# Values estimated by a neural network for known or invented materials

crystal	space group	case	functional	remark	result
Y/AlGaN2(000-1)	-	-	ML-r2SCAN	-	interface energy -2.04 J/m²
Fr2PuBrCl3O2	C2/m	-	ML-r2SCAN+rVV10	-	shear modulus 6.4 GPa
Ac3TiV6Mo2Os	C2/m	-	ML-r2SCAN	-	plasma frequency 2.23 eV
Na2Ag3	C2/m	(001) slab	ML-r2SCAN	-	work function 2.65 eV
ordered BeSiAs1.5P0.5	C2	Be–Si antisite pair, charge: 0	ML-r2SCAN	-	energy to exchange two nearby atoms 0.91 eV
Pd2B/6H-SiC(0001)	-	-	ML-r2SCAN with HSE06 band edges	this method failed a lab check	electron barrier 1.32 eV
CsSbSe2	Pbca	Br on Se's site	ML-HSE06	further charges may be stable	transition level above valence band (+1/0) 1.27 eV
Ba3O2(O2)	Pnnm	(010) slab, from the bulk band edges	ML-HSE06	-	ionization energy 3.62 eV
GaAs0.875Sb0.125/AlAs0.8125P0.1875 on InP(001)	-	-	ML-HSE06+SOC	this method failed a lab check	hole barrier from the first layer into the second 0.70 eV
Ba3ZnPu2O9	P-3m1	-	ML-r2SCAN+U and HSE06	-	electronic permittivity 4.62
BaSr12Ge13O36	I-4	-	ML-HSE06	-	predicted band gap 1.83 eV
ScAlMoO6	P-31c	-	ML-r2SCAN	-	shear modulus 95 GPa
Hf(0001) on InTaO4(010)	-	-	ML-r2SCAN+rVV10 with HSE06 band edges	-	electron barrier 1.10 eV
Zr7Al7Ge8MoAu	P4/mmm	-	ML-r2SCAN	-	predicted band gap 0.00 eV
Y3Ho3TeO12	R-3	(11-20) slab	ML-r2SCAN	4f levels left out	ionization energy 4.79 eV
crystalline Ru3Pt electrode on amorphous Al2O3, interfacial oxygen 2 nm⁻²	-	-	ML-r2SCAN	a learned potential made the glass; this method failed a lab check	effective work function 5.32 eV